Task: estimate the ML-r2SCAN result for TaCN3 (R-3, No. 148) (remark: without LO-TO splitting).
Answer: highest phonon wavenumber at q = 0 (without LO–TO splitting) 2030 cm⁻¹

Task: estimate the ML-r²SCAN+rVV10 result for Ca3NBr3 (Pm-3m, No. 221) (remark: without LO-TO splitting).
Answer: highest phonon wavenumber at q = 0 (without LO–TO splitting) 369 cm⁻¹

Task: estimate the ML-r²SCAN+U result for CaAu2S2 (I41/amd) (remark: without LO-TO splitting).
Answer: highest phonon wavenumber at q = 0 (without LO–TO splitting) 361 cm⁻¹

Q: What does ML-r2SCAN give for Y3Zn9SbS13O27 (C2/c, No. 15) (remark: without LO-TO splitting)?
A: The highest phonon wavenumber at q = 0 (without LO–TO splitting) is 988 cm⁻¹.

Task: estimate the ML-r²SCAN+U result for Ba3Mn2ScO9 (P63/mmc) (remark: without LO-TO splitting).
Answer: highest phonon wavenumber at q = 0 (without LO–TO splitting) 748 cm⁻¹

Q: What does ML-HSE06+D3 give for tellurium disulfide (P-3m1, No. 164) (remark: without LO-TO splitting)?
A: The highest phonon wavenumber at q = 0 (without LO–TO splitting) is 317 cm⁻¹.

Task: estimate the ML-HSEsol result for Co2As2O5 (P-1, No. 2) (remark: without LO-TO splitting).
Answer: highest phonon wavenumber at q = 0 (without LO–TO splitting) 836 cm⁻¹

Task: estimate the ML-HSE06 result for MgZnNiSe3 (P3m1, No. 156) (remark: without LO-TO splitting).
Answer: highest phonon wavenumber at q = 0 (without LO–TO splitting) 316 cm⁻¹

Task: estimate the ML-r2SCAN result for HfTaFe2 (P4/mmm, No. 123) (remark: without LO-TO splitting).
Answer: highest phonon wavenumber at q = 0 (without LO–TO splitting) 254 cm⁻¹

Task: estimate the ML-r²SCAN+U result for MnMo(AsO4)2 (P21/m, No. 11) (remark: without LO-TO splitting).
Answer: highest phonon wavenumber at q = 0 (without LO–TO splitting) 964 cm⁻¹

Task: estimate the ML-r2SCAN result for Tm2O2(O2) (C2/m, No. 12) (remark: without LO-TO splitting).
Answer: highest phonon wavenumber at q = 0 (without LO–TO splitting) 902 cm⁻¹

Q: What does ML-r²SCAN+rVV10 give for LaH2I (R-3m) (remark: without LO-TO splitting)?
A: The highest phonon wavenumber at q = 0 (without LO–TO splitting) is 1127 cm⁻¹.